Approximate values from a learned model for materials that may not exist (not calculations):

[ML-r2SCAN] UOsB4 (No. 65): intraband plasma frequency = 2.13 eV
[ML-r2SCAN] Ba2Na2Cd2SnRhO12 (No. 225): intraband plasma frequency = 0.99 eV
[ML-r2SCAN] MgZn15Ga2Ag18 (No. 12): intraband plasma frequency = 7.04 eV
[ML-r2SCAN] Zr2V4Zn3N3 (No. 2): intraband plasma frequency = 1.77 eV
[ML-r2SCAN+rVV10] KBaCoTe4 (No. 11): intraband plasma frequency = 2.25 eV
[ML-r2SCAN] La12Sn6Mg (No. 204): intraband plasma frequency = 1.47 eV
[ML-r2SCAN, from the Fermi surface] Zr3As (No. 223): average plasma frequency = 3.76 eV
[ML-r2SCAN] EuIrAu2 (Cmcm): intraband plasma frequency = 3.12 eV
[ML-r2SCAN] MnPd2Pt (No. 123): intraband plasma frequency = 5.72 eV
[ML-r2SCAN] Pt5Zn2 (No. 15): intraband plasma frequency = 3.19 eV
[ML-r2SCAN] Sn8Bi3Ir3Ru2 (No. 229): intraband plasma frequency = 2.10 eV
[ML-r2SCAN] Sr3Ag4Au2 (No. 12): intraband plasma frequency = 4.55 eV
[ML-r2SCAN] HfScNbZn3Rh3 (No. 191): intraband plasma frequency = 4.06 eV
[ML-r2SCAN, from the Fermi surface] Ba2Nb5O9 (P4/mmm): average plasma frequency = 3.10 eV
[ML-r2SCAN] BaLa4Ga2 (No. 65): intraband plasma frequency = 2.43 eV
[ML-r2SCAN] Zr4Al9Cr5Pt (I422): intraband plasma frequency = 1.51 eV